# ML estimates for materials that may not exist (not calculations)

Sb2TeSe2 (0001)/ThOTe (001) | ML-r2SCAN+rVV10 with HSE06 band edges | CBO (Sb2TeSe2 − ThOTe): 0.1 eV
BeO (10-10)/CaMg2Bi2 (10-11) | ML-r2SCAN+rVV10 with HSE06 band edges | CBO (BeO − CaMg2Bi2): 3.4 eV
Cu2MgSiSe4 (010)/CaCO3 (0001) | ML-r2SCAN+rVV10 with HSE06 band edges | CBO (Cu2MgSiSe4 − CaCO3): -2.6 eV
P-3m1 La2O3(0001) on R-3m TlErS2(0001), fit 2 | ML-r2SCAN+rVV10 with HSE06 band edges (remark: 4f levels left out) | CBO (La2O3 − TlErS2): 1.2 eV
cubic ZnS (110)/ThO2 (110) | ML-r2SCAN+rVV10 with HSE06 band edges | CBO (ZnS − ThO2): -0.7 eV
monoclinic Al2O3 (100)/TaBO4 (100) | ML-r2SCAN+rVV10 with HSE06 band edges | CBO (Al2O3 − TaBO4): 2.0 eV
Ag2BaGeS4 (100)/MgWO4 (110) | ML-r2SCAN+rVV10 with HSE06 band edges | CBO (Ag2BaGeS4 − MgWO4): 0.3 eV
P2/c LuTaO4(010) on P-3m1 Ba3MgNb2O9(01-11) | ML-r2SCAN+rVV10 with HSE06 band edges | CBO (LuTaO4 − Ba3MgNb2O9): 0.7 eV
WO3 (001)/BaSe (100), lattice match 2 | ML-r2SCAN+rVV10 with HSE06 band edges | CBO (WO3 − BaSe): -3.1 eV
BeSiN2 (010)/MnO2 (110) | ML-r2SCAN+rVV10 with HSE06 band edges | CBO (BeSiN2 − MnO2): 4.7 eV
Ca2Si (011)/GaAs (110), lattice match 2 | ML-r2SCAN+rVV10 with HSE06 band edges | CBO (Ca2Si − GaAs): -0.3 eV
Bi2O2Se (112)/GeAsSe (001), lattice match 2 | ML-r2SCAN+rVV10 with HSE06 band edges | CBO (Bi2O2Se − GeAsSe): -0.6 eV
HfO2 (010) (Pbca)/Ba3As14 (001) | ML-r2SCAN+rVV10 with HSE06 band edges | CBO (HfO2 − Ba3As14): 1.4 eV
ScAlN2 (110) [wurtzite (10-10)]/CaMg2N2 (0001) | ML-r2SCAN+rVV10 with HSE06 band edges | CBO (ScAlN2 − CaMg2N2): 0.1 eV
I4/mmm Ca2ZnN2(001) on P42/ncm AuBr(001) | ML-r2SCAN+rVV10 with HSE06 band edges | CBO (Ca2ZnN2 − AuBr): 0.6 eV
ZnSnP2 (100)/PbTe (100), lattice match 2 | ML-r2SCAN+rVV10 with HSE06 band edges | CBO (ZnSnP2 − PbTe): 1.0 eV
SrSi6N8 (010)/InGaO3 (0001), lattice match 2 | ML-r2SCAN+rVV10 with HSE06 band edges | CBO (SrSi6N8 − InGaO3): 3.2 eV
YPtSb (100)/RbCl (100) | ML-r2SCAN+rVV10 with HSE06 band edges | CBO (YPtSb − RbCl): -0.2 eV
SrTiN2 (001)/Si2CN4 (100) | ML-r2SCAN+rVV10 with HSE06 band edges | CBO (SrTiN2 − Si2CN4): -2.3 eV
Fd-3m C(100) on Pnma LaAsTe(100), fit 3 | ML-r2SCAN+rVV10 with HSE06 band edges | CBO (C − LaAsTe): 3.5 eV
NiO (100)/TlSbTe2 (0001) | ML-r2SCAN+rVV10 with HSE06 band edges | CBO (NiO − TlSbTe2): 2.8 eV
Bi2Se3 (0001)/SrTiO3 (100) | ML-r2SCAN+rVV10 with HSE06 band edges | CBO (Bi2Se3 − SrTiO3): -2.3 eV
P42/mnm GeO2(110) on Cmcm InPO4(011) | ML-r2SCAN+rVV10 with HSE06 band edges | CBO (GeO2 − InPO4): -0.7 eV
P-4m2 InGaP2(112) [zincblende (110)] on P42/mnm NiF2(100) | ML-r2SCAN+rVV10 with HSE06 band edges | CBO (InGaP2 − NiF2): -1.2 eV